compound & symmetry & method & remark & result \\
\hline
LaSi$_{2}$ in contact with α-Ga$_{2}$O$_{3}$(0001) & - & ML-r2SCAN meta-GGA & - & interface energy -3.5 J/m² \\
BeIrSbS2 & Pca21 & ML-r²SCAN+rVV10 & - & mean electron effective mass 0.9 m_e \\
film of CuAu(101) on corundum-type Al$_{2}$O$_{3}$(0001) & - & ML-r²SCAN+rVV10 with HSE06 band edges & - & electron barrier 5.5 eV \\
triclinic MnGa$_{2}$Ru$_{9}$ & P-1, #2 & ML-r2SCAN meta-GGA & - & plasma frequency 2.9 eV \\
rhombohedral Mn$_{2}$FeBi$_{3}$Pd & R-3m, #166 & ML-r2SCAN meta-GGA & - & shear modulus 27 GPa \\
monoclinic Ca$_{6}$SeS$_{5}$(010) & C2/m, #12 & ML-r2SCAN meta-GGA & - & adsorption energy of N by r2SCAN 1.9 eV \\
Rh(111)/single-layer SnO & - & ML-r²SCAN+rVV10 & - & unrelaxed work of separation 2.3 J/m² \\
tetragonal BaCu$_{2}$O$_{2}$(001)/rhombohedral Sb$_{2}$Te$_{2}$Se(0001) stack & - & ML-r²SCAN+rVV10 & this method failed a lab check & work of separation 0.6 J/m² \\